Surrogate-model predictions

At the ML-estimated r2SCAN level, iron migration by the vacancy mechanism in GeO2 in P42/mnm (rutile, on Ge's site, paired with a vacancy of Ge, charge -5) shows a rate-limiting migration barrier of 2.47 eV.

At the estimated HSE06 level, vacancy-mediated chlorine diffusion in Y2O3 in Ia-3 (bixbyite, on O's site, paired with a vacancy of O, charge +1) shows a migration barrier of 2.78 eV.

According to surrogate HSE06, interstitial chromium diffusion in Al2O3 in C2/m (θ-phase, charge +2) has an activation energy for migration of 0.81 eV.

According to surrogate r2SCAN, interstitial Co [0] in tetragonal ZrO2 has an energy barrier for diffusion (excluding formation) of 1.42 eV.

At the surrogate r2SCAN level, vacancy-mediated K_C (V_C partner) in TiC (rock-salt) shows a migration barrier of 4.35 eV.

According to surrogate r2SCAN, interstitially diffusing H in the -1 charge state in In0.5Ga0.5As, with In and Ga in alternate (001) planes (the real alloy is mostly random) has a migration barrier of 0.72 eV.

According to estimated r2SCAN, C-site F with an adjacent C vacancy [-1] in SiC in P63mc (4H) has a rate-limiting migration barrier of 3.7 eV.

According to ML-predicted r2SCAN, the +1 state of the Zr interstitial in ZnS in F-43m (zinc-blende) has a migration barrier of 1.38 eV.

According to ML-r2SCAN, interstitial P diffusion in SiGe in F-43m (ordered zinc-blende, charge +3) has a migration barrier of 1.23 eV.

According to surrogate HSE06, interstitially diffusing Se in the +4 charge state in Ga2O3 (β-phase) has a long-range migration barrier of 1.33 eV.

According to surrogate r2SCAN, Sb on Al moving with a neighbouring V_Al carrying total charge -1 in AlN in P63mc (wurtzite) has an activation energy for migration of 2.98 eV.

At the estimated r2SCAN level, Mg_Zn + V_Zn complex, q = -2 in zinc-blende ZnTe shows a long-range migration barrier of 1.3 eV.

At the surrogate r2SCAN level, interstitially diffusing Co [+2] in MgO (rock-salt) shows a kinetic barrier to long-range diffusion of 0.56 eV.

At the estimated HSE06 level, Nb migration by the vacancy mechanism in GaN in P63mc (wurtzite, on Ga's site, paired with a vacancy of Ga, charge -2) shows a kinetic barrier to long-range diffusion of 2.51 eV.

According to estimated r2SCAN, the 0 state of the Au interstitial in hafnon, HfSiO4 has a migration barrier of 0.22 eV.

According to ML-estimated r2SCAN, Pd interstitial in charge state +1 in CdTe in F-43m (zinc-blende) has a migration barrier of 0.42 eV.

At the ML-HSE06 level, Hf migration by the interstitial mechanism in Sc2O3 in Ia-3 (bixbyite, charge +2) shows a kinetic barrier to long-range diffusion of 2.29 eV.

According to ML-r2SCAN, Sn migration by the interstitial mechanism in Si in Fd-3m (diamond-cubic, charge +1) has an activation energy for migration of 1.07 eV.

According to surrogate HSE06, diffusing Pt interstitials in the 0 charge state in LiTaO3 in R3c (rhombohedral) has a rate-limiting migration barrier of 1.37 eV.

According to estimated r2SCAN, Ru_int in charge state +1 in bulk 2H-WSe2 has a migration barrier of 1.35 eV.

At the ML-predicted r2SCAN level, Zr in interstitial configuration in charge state +1 in AlAs in F-43m (zinc-blende) shows a rate-limiting migration barrier of 2.13 eV.

According to ML-predicted r2SCAN, Au_i with charge +1 in fluorite CaF2 has a migration energy of 1.27 eV.

At the ML-estimated r2SCAN level, the Sc_Be-V_Be pair in charge state -1 in wurtzite BeO shows a diffusion barrier of 2.28 eV.

At the ML-estimated r2SCAN level, Br in interstitial configuration with charge -1 in La2O3 (hexagonal) shows a migration barrier of 0.87 eV.